Sr15Ge3As4P2 (space group I-4, #82) was studied in ML-DFT-r2SCAN, where its B0 equals 35.0 GPa.
Within ML-DFT-r2SCAN, the (111) surface plane of Co3NiRh4Ga8 intermetallic (space group Pm-3m, #221) is found to have a specific surface energy of 1.67 J m⁻².
CsTlW2O8 (cesium thallium tungsten oxide) (space group P2/c, #13) was studied in ML-DFT-r2SCAN, where its static k value equals 12.9.
Within ML-DFT-r2SCAN, calcium metaniobate (space group C2221, #20) is found to have a κL (avg., isotopically pure, 300 K, r2SCAN-BTE) of 3.06 W/(m·K).
Within ML-DFT-r2SCAN, ZnGaPS (space group R3m, #160) is found to have a high-frequency dielectric constant ε∞ (r2SCAN) of 7.18.
Tb4Ga2O9 (space group P21/c) was studied in ML-DFT-r2SCAN, where its shear modulus G equals 62 GPa.
The (110) surface of In3Ir5S12 (space group Imma) was studied in ML-DFT-r2SCAN, where its VBM depth below vacuum equals 5.15 eV.
Within ML-r²SCAN+rVV10, the (010) surface plane of Nb2SiS10 (space group P21212, #18) (from the bulk band edges) is found to have a VBM depth below vacuum of 5.81 eV.
the junction between GeSn (12.5% Sn) and Au, strained to Ge (110) was studied in ML-HSE06 with spin–orbit coupling (remark: this method failed a lab check), where its conduction band offset Ec(Au) − Ec(Ge0.875Sn0.125) equals 0.04 eV.
hexagonal AlN (10-10) deposited on cubic InAs (110), lattice match 3 was studied in ML-r²SCAN+rVV10 (remark: this method failed a lab check), where its work per unit area to separate the interface into two free surfaces equals 1.01 J m⁻².
Within ML-r²SCAN+rVV10 with HSE06 band edges, an AlB2-type ThNi2 (0001) contact to rhombohedral Sb2Te3 (0001) (remark: this method failed a lab check) is found to have a ΦBn of -0.11 eV.
Within an ML model of a learned potential, amorphous antimony-sulfur (40 at.% Sb and 60 at.% S) is found to have a mass density of 4.02 g/cm³.
Pm-3m SrTiO3(110) on P-3m1 Mg3Sb2(01-11), fit 3 was studied in ML-r²SCAN+rVV10 (remark: this method failed a lab check), where its work per unit area to separate the interface into two free surfaces equals 1.00 J m⁻².
KCuF5 (potassium copper fluoride) (space group Immm, #71) was studied in ML-DFT-r2SCAN, where its hole effective mass mp* equals 0.48 m_0.
Within ML-DFT-r2SCAN, a-Si0.53Mg0.29Al0.18Ox (remark: a learned potential made the glass) is found to have a per-atom formation energy of -2.95 eV/atom.
BaNd2O4 (barium neodymium oxide) (space group Fd-3m, #227) was studied in ML-DFT-r2SCAN, where its κL (avg., isotopically pure, 300 K, r2SCAN-BTE) equals 8.6 W/(m·K).